Estimates for ideal, clean interfaces

| Crystal | Method | Remark | Result |
|---|---|---|---|
| film of fcc Ni(100) on rhombohedral Pd20Te7(11-20) | ML-estimated r2SCAN+rVV10 | - | work of interfacial separation 3.25 J/m² |
| Fm-3m Rb2PbCl6(111) on P63/mmc InSe(0001) | ML-estimated r2SCAN+rVV10 | - | work of interfacial separation 0.22 J/m² |
| Nb(110) on La2SiO5(100) (X1 oxyorthosilicate structure) | ML-estimated r2SCAN+rVV10 | this method failed a lab check: a work of adhesion's change between two substrates | work of separation (WoS) 1.48 J/m² |
| film of fcc Co(111) on tetragonal PdS(101) | ML-estimated r2SCAN+rVV10 | this method failed a lab check: work of separation | work of interfacial separation 2.3 J/m² |